ML-BEEF-vdW, on RPBE's structures predicts that the (0001) Ba8NSe3S3 surface in R-3m has a BEEF-vdW-computed energy of adsorption for OOH of 1.65 eV.

ML-RPBE predicts that the (010) facet of Y-Pt-Ga compound Y4Pt9Ga24 in C2/m has a RPBE ΔE_ads(*H) of -0.15 eV.